Machine-learning estimates, not calculations

Task: estimate the estimated HSE result for Na$_\text{Hf}$-Li$_\text{i}$ in baddeleyite-type HfO$_{2}$.
Answer: complex binding energy for Fermi level in the middle of the gap (positive if bound) 1.47 eV

Task: estimate the ML-estimated HSE result for Sr$_\text{Si}$-Ni$_\text{i}$ in diamond cubic Si.
Answer: complex binding energy for Sr$_\text{Si}^{••}$ + Ni$_\text{i}^{×}$ ⇌ (Sr$_\text{Si}$-Ni$_\text{i}$)$^{••}$ (positive if bound) 0.81 eV

Q: What does estimated HSE give for P$_\text{Al}$-W$_\text{Al}$ in alpha-Al$_{2}$O$_{3}$?
A: The complex binding energy for Fermi level in the middle of the gap (positive if bound) is -0.45 eV.

Task: estimate the ML-estimated HSE result for Be$_\text{Si}$-Sb$_\text{C}$ in 4H-CSi.
Answer: complex binding energy for Be$_\text{Si}^{×}$ + Sb$_\text{C}^{••}$ ⇌ (Be$_\text{Si}$-Sb$_\text{C}$)$^{••}$ (positive if bound) 3 eV

Task: estimate the surrogate HSE result for Mg on Al's site next to interstitial Al in wurtzite AlN (space group P63mc).
Answer: complex binding energy for Fermi level in the middle of the gap (positive if bound) 2.82 eV

Task: estimate the ML-HSE result for Cu$_\text{Zr}$-In$_\text{Zr}$ in monoclinic O$_{2}$Zr.
Answer: complex binding energy for Cu$_\text{Zr}$′ + In$_\text{Zr}$′ ⇌ (Cu$_\text{Zr}$-In$_\text{Zr}$)′′ (positive if bound) 0.19 eV

Q: What does ML-HSE give for Sn$_\text{Ga}$-N$_\text{i}$ in hexagonal GaN?
A: The complex binding energy for neutral defects (positive if bound) is 1.28 eV.